Li2In2SiS6 (Cc) was studied in ML-DFT (r2SCAN), where its electronic part of the relative permittivity at the r²SCAN level equals 4.7.
Within ML-r²SCAN+rVV10 with HSE06 band edges, Os(0001)/BaF2(111) (fluorite structure) is found to have a Schottky barrier height for electrons of 3.7 eV.
Within an ML model of the study of adsorption in HSE06 (starting from r²SCAN's structures), the (1 0 1) surface of C10H13BiCl2O2 (P-1) is found to have an E_ads of CO (HSE06) of -0.1 eV.
Within ML-r²SCAN+rVV10, amorphous Ge-doped HfO₂ (12 cation % Ge) (remark: a learned potential made the glass) is found to have an E-modulus of 141 GPa.
Within ML-r²SCAN+rVV10 with HSE06 band edges, ML ZrNCl supported on ZrSiSe (remark: this method failed a lab check) is found to have a Schottky barrier height for electrons of 0.4 eV.
TlCuZrTe2Se (Cmcm) was studied in ML-r²SCAN+rVV10, where its ΔEf equals -0.8 eV per atom.
amorphous W88B12 was studied in ML-DFT (r2SCAN) (remark: a learned potential made the glass), where its mass per unit volume equals 16.6 g/cm³.
2L-NbOBr2 was studied in ML-r²SCAN+rVV10 (remark: this method failed a lab check), where its interfacial work of separation equals 0.23 J/m².